These calculated values have been blurred a little, so none is exact.

The approximate r2SCAN value of the transition level above valence band (+3/+2) for C on N's site next to a vacancy of N in wurtzite AlN (P63mc) is -0.39 eV.
The approximate HSE06 functional places the binding energy (positive if they attract) (Fermi level at the valence band's top) for a Ga–Mg defect pair ($\mathrm{Ga_{Al}}$–$\mathrm{Mg_{Al}}$) in w-AlN at about -0.35 eV.
If you need the binding energy (positive if they attract) (between neutral defects) for an Al–Al defect pair ($\mathrm{Al_{Si}}$–$\mathrm{Al_{Si}}$) in zircon-type ZrSiO$_{4}$, approximate HSE06 gives about 1.2 eV.
Approximate r2SCAN puts the segregation energy (from the interior of Si) for Tl in place of Ge or Si at the interface of Ge on Si(111) (1.95×10¹⁴ per cm²) at -0.35 eV.
With approximate HSE06, the binding energy (positive if they attract) (Fermi level at the conduction band's bottom) for a Sn–Zr defect pair ($\mathrm{Sn_{In}}$–$\mathrm{Zr_{In}}$) in cubic In$_{2}$O$_{3}$ is about -0.08 eV.
The value we adopt for the approximate r2SCAN shift of the band offsets (Ge less Si0.25Ge0.75) of the Ge/Si$_{0.25}$Ge$_{0.75}$(001) heterojunction with an interfacial Ge or Si atom replaced by Sn (0.79×10¹⁴ per cm²) (remark: the alloy is an ordered stand-in) is about 0.0 eV.
What does approximate r2SCAN+rVV10 with HSE06 band edges give for the conduction offset (film less substrate) of CaSO$_{4}$(001)/Li$_{2}$CN$_{2}$(101)? 0.8 eV.
As for diffusion of Ge-site Ti via Ge vacancies in rutile GeO$_{2}$ (q = -4), the top of the highest hop in which the guest moves with approximate HSE06 comes out at 3.6 eV.
Modelling aluminum replacing silicon at site 2 (surrounded by 1 Ti and 4 Si) in atomic plane 2 of sample 7 of an amorphous Ti$_{0.50}$Si$_{0.50}$ contact on silicon with approximate HSE06 + spin-orbit coupling, one finds that the shift of the electron barrier is about 0.1 eV.
As for diffusion of Ru-site Zn via Ru vacancies in hcp Ru, the vacancy formation energy with approximate r2SCAN comes out at about 2.57 eV.
The hole barrier from the first layer into the second obtained with approximate HSE06 + spin-orbit coupling for the junction between In$_{0.375}$Ga$_{0.625}$As and In$_{0.4375}$Ga$_{0.5625}$As$_{0.75}$Sb$_{0.25}$, coherently strained to (001)-oriented InP is -0.10 eV.
